formula & theory & remark & result \\
\hline
a-SiO$_2$/a-HfO$_2$ (oxide layer: 75% Th + 25% Mo) & ML-r2SCAN & a learned potential made the glass; this method failed a lab check; the HfO2 is largely crystalline & threshold voltage shift -0.314 V \\
RuOBr$_2$ (2L) & ML-r²SCAN+rVV10 & this method failed a lab check & W$_{sep}$ 0.276 J/m² \\